Values estimated by a neural network for known or invented materials (not calculations).

tetragonal MgVZn<sub>6</sub> [P4/mmm] was studied in ML-r2SCAN, where its cohesive energy equals 1.9 eV/atom.